Estimated by a model fitted to DFT

* Pm-3m HoTl(110) on P-3m1 Ni2In3(10-10): estimated r²SCAN+rVV10 work of separation 2.27 J/m2
* cubic Sr₃SnO(110)/cubic TiRu(100) junction: estimated r²SCAN+rVV10 work of separation 1.74 J/m2